Estimates for ideal, clean interfaces

According to ML-r²SCAN+rVV10, cubic YP(100) covered by hexagonal YGa$_2$(10$\bar{1}$1) has a W$_{sep}$ of 1.46 J/m2. At the ML-r²SCAN+rVV10 level, tetragonal IrO$_2$(110) covered by hexagonal ZrTe(11$\bar{2}$0) shows a W$_{sep}$ of 3.71 J/m2. According to ML-r²SCAN+rVV10, cubic Li(100) covered by cubic Fe(110) has a W$_{sep}$ of 2.45 J/m2. According to ML-r²SCAN+rVV10, trigonal Sb$_2$Te(0001) covered by cubic SrPd$_2$(100) has a W$_{sep}$ of 1.51 J/m2. According to ML-r²SCAN+rVV10, P4/mmm CuAu(101) on P-6m2 MoC(10-10) has a W$_{sep}$ of 2.78 J/m2. At the ML-r²SCAN+rVV10 level, orthorhombic ZrO$_2$(110) covered by cubic PaN(100) (remark: this method failed a lab check: work of separation) shows a W$_{sep}$ of 1.88 J/m2. According to ML-r²SCAN+rVV10, cubic Ag(111) covered by cubic NdPt$_2$(110) has a W$_{sep}$ of 2.24 J/m2. At the ML-r²SCAN+rVV10 level, Fm-3m Rh(100) on Pnma Cr3C2(001) shows a W$_{sep}$ of 5.86 J/m2.